crystal	symmetry	method	incompressibility [GPa]
KAl3SnP4	P63mc	ML-r2SCAN+rVV10	59